Surrogate-model predictions

[ML-predicted r2SCAN+rVV10] Cu3Sn (021)/PdHg (110): interface separation energy = 2 J/m2
[ML-predicted r2SCAN+rVV10] TiC (100)/TiSi (210): interface separation energy = 2.3 J/m2
[ML-predicted r2SCAN+rVV10] Ir2Si (010)/CaCN2 (01-12) (remark: this method failed a lab check: work of separation): interface separation energy = 1 J/m2
[ML-predicted r2SCAN+rVV10] ZrSi2 (001)/CuAl2 (101): interface separation energy = 2.2 J/m2
[ML-predicted r2SCAN+rVV10] Ti5Se4 (100)/RhTe (10-10): interface separation energy = 0.6 J/m2
[ML-predicted r2SCAN+rVV10] I4/mcm W5Si3(110) on C2/m HgCdO2(11-1) (remark: this method failed a lab check: work of separation): interface separation energy = 3.2 J/m2
[ML-predicted r2SCAN+rVV10] SrHg (100)/TmAu (110): interface separation energy = 1.7 J/m2
[ML-predicted r2SCAN+rVV10] ZrSiS (001)/SrCl2 (111) (remark: this method failed a lab check: work of separation): interface separation energy = 0.2 J/m2